These notes report only estimates from a machine-learned model of what the named methods would give, not calculations or measurements. Some random noise has been added.

The table lists the ML-predicted HSE06 binding energy (neutral pair relative to its separate neutral parts, positive if bound) for an extra Fe atom between lattice sites next to the S_i defect in Ge (Fd-3m) as about 1.0 eV.
If ML-predicted HSE06 is used for the Ni interstitial as a nearest neighbour of Fe at an interstitial site in GeO2 (P3121), the resulting binding energy (drop in energy from two distant neutral defects to one neutral pair) is 1.4 eV.
The ML-predicted r2SCAN prediction for the interface segregation energy (referenced to the dopant inside the semiconductor, negative if the best interface site attracts it) of substitutional Sb placed at the amorphous Sc0.9Al0.1O1.5-on-Si(001) interface (remark: an idealized interface; a learned potential made the glass) is about -0.3 eV.
For the interfacial work of separation (both surfaces relaxed, impurity retained by the one that binds it more strongly) for the Ni(111)/ZrO2(001) (tetragonal zirconia structure) interface after the addition of F at 0.67 monolayer coverage (remark: this method failed a lab check: a work of adhesion's change between two substrates), the ML-predicted r2SCAN+rVV10 value is 0.74 J/m2.
ML-predicted HSE06 predicts the incremental binding energy (separate cluster and interstitial minus the combined complex, all neutral) for the defect in germanium made by adding the Li interstitial to the dopant-decorated vacancy BiV to be 1.4 eV.
